Machine-learning estimates, not calculations

| Crystal | Symmetry | Case | Functional | Result |
|---|---|---|---|---|
| sinoite (Si2N2O) | - | nearest-neighbour configuration of one Be atom in place of a host Si atom and Se substituting for O | estimated HSE06 | binding energy for E_F pinned at the valence band's top 4.86 eV |
| diamond cubic Si | Fd-3m, #227 | substitutional boron dopant adjacent to the vanadium interstitial | ML-hybrid DFT (HSE06) | pair binding energy (positive means attraction) for (B(Si)–vanadium(i))^+ formed from B(Si)^- + vanadium(i)^2+ 0.96 eV |
| alpha-SnO | P4/nmm | Cu substituting for Sn and a single C atom replacing Sn on neighbouring sites | ML-estimated HSE06 | energy lowering upon pairing, C_Sn(+2) + Cu_Sn(0) → C_Sn–Cu_Sn(+2) 0.73 eV |
| quartz (SiO2) | P3221 | nearest-neighbour configuration of the Y-on-Si substitution and substitutional P on the O site | estimated HSE06 | complex binding energy for total charge -1 0.8 eV |
| θ-Al2O3 | - | C interstitial paired with In substituting for Al at nearest-neighbour distance | ML-HSE06 | binding energy with the Fermi level at the conduction band's bottom 0.47 eV |
| zinc-blende GaAs | - | nearest-neighbor pair of Se on the As site and Sc at a Ga site | ML-estimated HSE06 | binding energy (positive if they attract) (Sc_Ga(0) + Se_As(+1) → Sc_Ga–Se_As(+1)) 0.18 eV |
| monoclinic HfO2 | P21/c | nearest-neighbor pair of substitutional Sc on the Hf sublattice and Br substituting for O | estimated HSE06 | equilibrium binding energy at the host's own trapped hole's level 0.82 eV |
| zinc-blende ZnS | - | C on S's site next to Na on Zn's site | ML-estimated HSE06 | binding energy (positive if they attract) (C_S(-1) + Na_Zn(-1) → C_S–Na_Zn(-2)) -0.08 eV |
| zinc-blende ZnSe | - | Al atom occupying a Zn site paired with interstitial Cr | estimated HSE06 | binding energy (positive if they attract) (Al_Zn(+1) + Cr_i(+2) → Al_Zn–Cr_i(+3)) -0.8 eV |
| bixbyite In2O3 | - | Be on In's site next to Hf on In's site | ML-estimated HSE06 | binding energy, neutral complex from neutral partners 1.99 eV |
| β-Ga2O3 | - | P on Ga's site next to a vacancy of Ga | estimated HSE06 | charge-neutral pair binding energy 6.01 eV |
| zinc-blende GaSb | - | W-on-Ga substitution adjacent to the Ge_Ga substitutional defect | estimated HSE06 | neutral binding energy 0.28 eV |
| cubic AlAs | - | N interstitial next to the Sn_Al substitutional defect | ML-HSE06 | binding energy in the neutral charge state 1.8 eV |
| monoclinic ZrO2 | - | nearest-neighbour pair of Cl occupying one O site and the In_Zr substitutional defect | ML-HSE06 | energy gain upon Cl_O(+1) + In_Zr(-1) → Cl_O–In_Zr(0) 0.88 eV |
| zircon-type ZrSiO4 | - | Li interstitial beside Hf in place of one Si atom | ML-estimated HSE06 | association energy for Hf_Si(0) + Li_i(-1) → Hf_Si–Li_i(-1) 0.52 eV |
| HfZrO4 | Pc | nearest-neighbour configuration of the La-on-Hf substitution and Mn substituting for Zr, an ordered alloy | ML-estimated HSE06 | binding energy (positive if they attract) (La_Hf(-1) + Mn_Zr(-1) → La_Hf–Mn_Zr(-2)) 0.15 eV |
| zinc-blende GaP | - | sulfur replacing a phosphorus atom paired with a vacancy on the phosphorus site | ML-estimated HSE06 | binding energy with pair and constituents neutral 1.83 eV |
| 4H-SiC | - | gallium replacing silicon adjacent to vanadium replacing silicon | surrogate HSE | association energy (isolated defects minus complex) for (Ga$_{\mathrm{Si}}$-vanadium$_{\mathrm{Si}}$)$^{2-}$ from Ga$_{\mathrm{Si}}^{1-}$ + vanadium$_{\mathrm{Si}}^{1-}$ -0.48 eV |
| cubic BN | - | Cu substituting for B paired with S replacing a N atom | ML-HSE06 | binding energy of the complex formed via Cu_B(-1) + S_N(+1) → Cu_B–S_N(0) 1.33 eV |
| hafnon, HfSiO4 | - | substitutional Zn on the Hf site next to a vacant Hf site | ML-predicted HSE06 | energy lowering upon pairing, Zn_Hf(-1) + v_Hf(0) → Zn_Hf–v_Hf(-1) 0.97 eV |
| InGaZnO4 | P2/m | Be atom occupying a Ga site paired with W at an In site, an ordered alloy | ML-predicted HSE06 | reaction energy gain for Be_Ga(-1) + W_In(+2) → Be_Ga–W_In(+1) 0.71 eV |
| diamond | - | P on C's site next to interstitial N | ML-predicted HSE06 | neutral binding energy 3.33 eV |
| bulk 2H-WS2 | - | 1NN complex of the B-on-W substitution with the Re-on-W substitution | surrogate HSE06 | complex binding energy, B_W(-1) + Re_W(+1) → B_W–Re_W(0) 0.47 eV |
| wurtzite GaN | - | C on Ga's site next to interstitial Cl | ML-predicted HSE06 | pair binding energy at total charge +2 1.28 eV |